Estimated by a model fitted to DFT

{"formula": "Fm-3m ScSb(100) on Pm-3m Mg3NF3(100)", "xc": "ML-estimated r²SCAN+rVV10", "remark": "this method failed a lab check: work of separation", "ideal work of separation [J/m^2]": 1.46}
{"formula": "Nb2B3(010) [Cmcm] on top of GdTaO4(11-1) [P2/c]", "xc": "ML-estimated r²SCAN+rVV10", "remark": "this method failed a lab check: work of separation", "ideal work of separation [J/m^2]": 1.8}
{"formula": "Bi4Se3(0001) [R-3m] on top of As2S3(010) [P21/c]", "xc": "ML-estimated r²SCAN+rVV10", "remark": "this method failed a lab check: work of separation", "ideal work of separation [J/m^2]": 0.29}
{"formula": "Pt2Si(112) [I4/mmm] on top of RuSi(110) [P213]", "xc": "ML-estimated r²SCAN+rVV10", "remark": "this method failed a lab check: work of separation", "ideal work of separation [J/m^2]": 3.19}
{"formula": "P4/mmm CuAu(101) on Pbcn BiVO4(010)", "xc": "ML-estimated r²SCAN+rVV10", "remark": "this method failed a lab check: work of separation", "ideal work of separation [J/m^2]": 0.78}
{"formula": "TaP(001) [I41md] on top of TiGa3(101) [I4/mmm]", "xc": "ML-estimated r²SCAN+rVV10", "ideal work of separation [J/m^2]": 3.95}
{"formula": "PtGe(011) [Pnma] on top of Ni(100) [Fm-3m]", "xc": "ML-estimated r²SCAN+rVV10", "ideal work of separation [J/m^2]": 3.03}
{"formula": "ZrSiS(001) [P4/nmm] on top of Cr3C(001) [Pnma]", "xc": "ML-estimated r²SCAN+rVV10", "ideal work of separation [J/m^2]": 2.69}